{"formula": "Bi3Ir on amorphous ZrO2 with 7 O/nm² between them", "xc": "ML-r²SCAN", "remark": "a learned potential made the glass", "unrelaxed W_sep [J m⁻²]": 2.06}